Machine-learning estimates, not calculations

{"compound": "LiTaO3", "space_group": "R3c", "system": "migration of interstitial Mn, rhombohedral, charge 0", "method": "ML-r2SCAN", "long-range migration barrier [eV]": 0.92}
{"compound": "La2O3", "system": "Br_O with a neighbouring V_O in the +1 charge state, hexagonal", "method": "surrogate r2SCAN", "kinetic barrier to long-range diffusion [eV]": 2.71}
{"compound": "ZnSe", "space_group": "F-43m", "system": "interstitial gallium diffusion, zinc-blende, charge +1", "method": "estimated HSE06", "migration barrier [eV]": 0.89}
{"compound": "CaF2", "space_group": "Fm-3m", "system": "interstitial Sn atom in charge state +2, fluorite-type", "method": "surrogate r2SCAN", "migration barrier [eV]": 1.76}
{"compound": "3C-SiC", "system": "Ta_Si–V_Si pair with charge 0", "method": "surrogate HSE06", "migration energy [eV]": 4.78}
{"compound": "WSe2", "system": "Mo_i, q = 0, bulk 2H", "method": "ML-HSE06", "rate-limiting migration barrier [eV]": 1.55}
{"compound": "C", "space_group": "Fd-3m", "system": "La migration by the interstitial mechanism, diamond-cubic, charge +1", "method": "ML-HSE06", "activation energy for migration [eV]": 3.2}
{"compound": "rock-salt MgO", "system": "diffusing As interstitials in the +1 charge state", "method": "estimated HSE06", "migration barrier [eV]": 1.01}
{"compound": "Cu2O", "space_group": "Pn-3m", "system": "Bi migration by the interstitial mechanism, cuprite, charge +1", "method": "ML-predicted HSE06", "energy barrier for diffusion (excluding formation) [eV]": 0.54}
{"compound": "BN", "system": "mobile interstitial Au in the +1 charge state, zinc-blende", "method": "estimated r2SCAN", "diffusion barrier [eV]": 1.27}
{"compound": "ordered zinc-blende Si0.5Ge0.5", "space_group": "F-43m, cubic", "system": "diffusion of interstitial vanadium, q=0", "method": "surrogate DFT-HSE06", "migration barrier [eV]": 1.39}
{"compound": "LaAlO3", "system": "Cr_i^+2, rhombohedral", "method": "ML-r2SCAN", "activation energy for migration [eV]": 1.71}